Estimates from a network trained on simulations for known or invented materials (not simulated directly)

Calculations on Mn<sub>23</sub>CrGaFe<sub>4</sub>Co<sub>50</sub>Rh (F-43m) with ML-GGA-PBEsol yield a predicted electronic band gap of 0.00 eV. Calculations on the Zn<sub>0.5625</sub>Hg<sub>0.4375</sub>S/GaP<sub>0.1875</sub>As<sub>0.8125</sub> heterojunction on MgS<sub>0.25</sub>Se<sub>0.75</sub>(001) with ML-HSE06 with spin–orbit coupling (remark: this method failed a lab check) yield a valence band lineup (Hg<sub>0.4375</sub>Zn<sub>0.5625</sub>S measured from GaAs<sub>0.8125</sub>P<sub>0.1875</sub>) of -0.90 eV.